{"compound": "amorphous Zr0.37Al0.24B0.24Ti0.15O1.76", "method": "ML-r²SCAN+rVV10", "remark": "a learned potential made the glass", "density [g/cm³]": 4.03}
{"compound": "amorphous Zn0.64Hf0.36O1.36", "method": "ML-r²SCAN+rVV10", "remark": "a learned potential made the glass", "density [g/cm³]": 7.31}
{"compound": "amorphous Mg0.7B0.17Si0.13O1.215", "method": "ML-r²SCAN+rVV10", "remark": "a learned potential made the glass", "density [g/cm³]": 2.83}
{"compound": "amorphous Co66Fe18Zn16", "method": "ML-r2SCAN", "remark": "a learned potential made the glass", "density [g/cm³]": 8.49}
{"compound": "amorphous Si0.7B0.24Al0.06OxNy (N/(N+O) = 0.41)", "method": "ML-r²SCAN+rVV10", "remark": "a learned potential made the glass", "density [g/cm³]": 2.48}
{"compound": "amorphous As19Ge48Sb4Te29", "method": "ML-r²SCAN+rVV10", "remark": "a learned potential made the glass", "density [g/cm³]": 5.39}
{"compound": "amorphous Ti83Si17 oxynitride with 12% N", "method": "ML-r²SCAN+rVV10", "remark": "a learned potential made the glass", "density [g/cm³]": 3.72}
{"compound": "amorphous Hf30Al26Ti26Sr18 oxide", "method": "ML-r²SCAN+rVV10", "remark": "a learned potential made the glass", "density [g/cm³]": 5.59}
{"compound": "amorphous Al0.65Zr0.31Hf0.04O1.675", "method": "ML-r²SCAN+rVV10", "remark": "a learned potential made the glass", "density [g/cm³]": 4.35}
{"compound": "amorphous In0.82Al0.11Sr0.07O1.465", "method": "ML-r²SCAN+rVV10", "remark": "a learned potential made the glass", "density [g/cm³]": 6.36}
{"compound": "amorphous In13Sb57Se14Te16", "method": "ML-r²SCAN+rVV10", "remark": "a learned potential made the glass", "density [g/cm³]": 6.05}
{"compound": "amorphous Y0.94Ge0.06O1.53", "method": "ML-r²SCAN+rVV10", "remark": "a learned potential made the glass", "density [g/cm³]": 5.10}
{"compound": "amorphous Si0.48Ta0.43Pb0.09O2.125", "method": "ML-r²SCAN+rVV10", "remark": "a learned potential made the glass", "density [g/cm³]": 5.12}
{"compound": "amorphous Ti15As30Se55", "method": "ML-r²SCAN+rVV10", "remark": "a learned potential made the glass", "density [g/cm³]": 4.39}
{"compound": "amorphous W0.89Zn0.11O2.78", "method": "ML-r²SCAN+rVV10", "remark": "a learned potential made the glass", "density [g/cm³]": 5.43}
{"compound": "amorphous Hf0.52Ta0.32Ge0.08Zr0.08O2.16", "method": "ML-r²SCAN+rVV10", "remark": "a learned potential made the glass", "density [g/cm³]": 8.18}